Predictions of a model fitted to DFT for real and hypothetical materials

When PtGeSe4 in #12 (calculated at 300 K) is calculated with ML-r2SCAN+rVV10, the lattice thermal conductivity in 100 nm grains is 8 W/(m K).
We ran ML-r²SCAN on LaAu2(SO4)4 in #12 and found that its elastic constant (C66) is 20 GPa.